Machine-learning estimates, not calculations

surrogate r²SCAN+rVV10 run on I4/mmm TiH2(101) on Pnma SrSnO3(001) (remark: this method failed a lab check: work of separation) finished: work of separation = 2.06 J/m²
surrogate r²SCAN+rVV10 run on hexagonal Pm(0001)/tetragonal CaCrO4(100) interface (remark: this method failed a lab check: work of separation) finished: work of separation = 2.86 J/m²
surrogate r²SCAN+rVV10 run on trigonal La2O3(0001)/tetragonal Ga2Te5(100) interface finished: work of separation = 0.4 J/m²
surrogate r²SCAN+rVV10 run on P4/nmm InBi(001) on Pnma PtSi(100) finished: work of separation = 1.46 J/m²
surrogate r²SCAN+rVV10 run on trigonal Sb2Te(0001)/hexagonal YCu5(0001) interface finished: work of separation = 1.48 J/m²
surrogate r²SCAN+rVV10 run on Im-3m Cs(100) on F-43m InP(110) (remark: this method failed a lab check: work of separation) finished: work of separation = 0.86 J/m²
surrogate r²SCAN+rVV10 run on hexagonal MnSb(10-10)/orthorhombic Ca2Al2O5(010) interface (remark: this method failed a lab check: work of separation) finished: work of separation = 0.8 J/m²
surrogate r²SCAN+rVV10 run on Pm-3m ErMg(100) on P63/mmc LaSeF(10-10) (remark: this method failed a lab check: work of separation) finished: work of separation = 1.69 J/m²
surrogate r²SCAN+rVV10 run on cubic Cu(100)/monoclinic Cu2SiS3(010) interface (remark: this method failed a lab check: work of separation) finished: work of separation = 1.55 J/m²
surrogate r²SCAN+rVV10 run on tetragonal NbRu(101)/orthorhombic NiSi(001) interface finished: work of separation = 4.12 J/m²
surrogate r²SCAN+rVV10 run on orthorhombic SrGa2Te4(110)/hexagonal BN(0001) interface finished: work of separation = 0.22 J/m²
surrogate r²SCAN+rVV10 run on cubic YSe(100)/tetragonal Cs2HgO2(001) interface (remark: this method failed a lab check: work of separation) finished: work of separation = 0.3 J/m²
surrogate r²SCAN+rVV10 run on orthorhombic DyCl3(021)/cubic SrTe(100) interface finished: work of separation = 0.28 J/m²
surrogate r²SCAN+rVV10 run on hexagonal Ru(0001)/cubic Ti2C(111) interface finished: work of separation = 5.69 J/m²
surrogate r²SCAN+rVV10 run on orthorhombic Cr3C2(001)/rhombohedral NaNO3(10-14) interface (remark: this method failed a lab check: work of separation) finished: work of separation = 1.77 J/m²
surrogate r²SCAN+rVV10 run on tetragonal Nb3B2(100)/cubic HfN(100) interface finished: work of separation = 3.73 J/m²
surrogate r²SCAN+rVV10 run on orthorhombic Ni2Ge(100)/cubic LaNi2(100) interface finished: work of separation = 3.04 J/m²
surrogate r²SCAN+rVV10 run on hexagonal Ru(0001)/cubic InTe(111) interface finished: work of separation = 2.11 J/m²
surrogate r²SCAN+rVV10 run on Pbam Ti9Se2(010) on Fm-3m BaTe(100) (remark: this method failed a lab check: work of separation) finished: work of separation = 0.9 J/m²
surrogate r²SCAN+rVV10 run on cubic NiSi2(110)/orthorhombic Bi2GeO5(100) interface (remark: this method failed a lab check: work of separation) finished: work of separation = 1.37 J/m²
surrogate r²SCAN+rVV10 run on cubic ScSb(100)/triclinic Nb2Se9(001) interface (remark: this method failed a lab check: work of separation) finished: work of separation = 0.59 J/m²
surrogate r²SCAN+rVV10 run on rhombohedral PtCoO2(0001)/hexagonal ZnS(0001)B interface (remark: this method failed a lab check: work of separation) finished: work of separation = 3.1 J/m²
surrogate r²SCAN+rVV10 run on hexagonal NbSi2(10-10)/orthorhombic AuSn4(110) interface finished: work of separation = 2.08 J/m²
surrogate r²SCAN+rVV10 run on TiSi2(111) (Fddd)/orthorhombic NiB(010) interface finished: work of separation = 2.33 J/m²